Neural-network predictions (not simulated directly)

We ran ML-r²SCAN+rVV10 on Ra4Fe8S3O9 (No. 6) and found that its formation energy is -1.79 eV/atom.
We ran ML-r²SCAN+rVV10 on Cu8Te12C3N (No. 164) and found that its formation energy is 0.11 eV/atom.